Estimated by a model fitted to DFT

{"formula": "Sc2Te3(001) (Fddd) covered by SrBi2O4(100) (C2/m)", "xc": "ML-estimated r2SCAN+rVV10", "interface separation energy [J/m^2]": 0.7}
{"formula": "HfH2(101) (I4/mmm) covered by YSi2(10-10) (P6/mmm)", "xc": "ML-estimated r2SCAN+rVV10", "interface separation energy [J/m^2]": 2.1}